According to ML-DFT-r2SCAN, Sr₂CuVO₆ (space group Fm-3m) has an average electron effective mass of 1.72 m_0.
At the ML-r²SCAN+U level, ZnMn₄O₈ (space group C2/m) shows an average electron effective mass of 1.61 m_0.
At the ML-r²SCAN+rVV10 level, YBi3Te4Se2 (space group Pccm) shows an average electron effective mass of 0.29 m_0.
At the ML-r²SCAN+rVV10 level, Fr₄Cs₂Ni₉O₁₂ (space group P2₁/m) shows an average electron effective mass of 6.4 m_0.
According to ML-r²SCAN+U, Sr₃MnO₅ (space group I4/mmm) has an average electron effective mass of 0.68 m_0.
According to ML-r²SCAN+U+rVV10, CoH₂Cl₂ (space group C2/m) has an average electron effective mass of 24.8 m_0.
At the ML-r²SCAN+U level, CaLaMoTaO₆ (space group Pc) shows an average electron effective mass of 3.4 m_0.
At the ML-DFT-r2SCAN level, Ge2Te3 (space group R-3) shows an average electron effective mass of 0.66 m_0.
At the ML-DFT-r2SCAN level, SrPb₂Br₆·5H₂O (space group C2/c) shows an average electron effective mass of 1.35 m_0.
According to ML-r²SCAN+rVV10, ordered CsMg₀.₅Cd₀.₅N (space group P-4m2) has an average electron effective mass of 0.30 m_0.
According to ML-DFT-r2SCAN, Ga₂PCrSe₆ (space group C2) has an average electron effective mass of 1.64 m_0.
At the ML-DFT-r2SCAN level, LiVCoGa (space group F-43m) shows an average electron effective mass of 0.89 m_0.
At the ML-DFT-r2SCAN level, minrecordite (CaZn(CO₃)₂) shows an average electron effective mass of 1.01 m_0.
At the ML-r²SCAN+U level, FeMnAu₂O₆ (space group C2/c) shows an average electron effective mass of 1.95 m_0.
At the ML-DFT-r2SCAN level, Rb₃PuMn₅SeS₇ (space group Pmma) shows an average electron effective mass of 11.4 m_0.
According to ML-r²SCAN+rVV10, Ca₂GaSbSe₅ (space group Cmc2₁) has an average electron effective mass of 0.30 m_0.
According to ML-HSE06 with spin-orbit coupling where it matters, over all directions, ordered Al₀.₅Ga₀.₅F₃ (space group Fm-3m) has an average electron effective mass of 0.54 m_0.
According to ML-r²SCAN+rVV10, EuAg₂Te₂ (space group P-3m1) has an average electron effective mass of 0.160 m_0.
At the ML-DFT-r2SCAN level, TaCuNi₂H₄O₇ (space group P3m1) shows an average electron effective mass of 1.46 m_0.
According to ML-r²SCAN+rVV10, Rb₃Tl₃CaBr₈ (space group R-3m) has an average electron effective mass of 0.61 m_0.
At the ML-r²SCAN+rVV10 level, C₁₂H₃₀N₄O₄ (space group P-1) shows an average electron effective mass of 3.6 m_0.
At the ML-DFT-r2SCAN level, SrAlF₅ (space group P2₁2₁2₁) shows an average electron effective mass of 0.54 m_0.
According to ML-r²SCAN+U, Ag₂CoNiI₆ (space group P-1) has an average electron effective mass of 7.2 m_0.
According to ML-DFT-r2SCAN, LaSmSiO₅ (space group P2₁2₁2₁) has an average electron effective mass of 4.4 m_0.